{"formula": "Sc2Al3Cr5S15", "sg": "#4", "xc": "ML-hybrid DFT (HSE06)", "estimated band gap [eV]": 1.90}
{"formula": "CsMgBi", "sg": "#198", "xc": "ML-hybrid DFT (HSE06)", "estimated band gap [eV]": 1.01}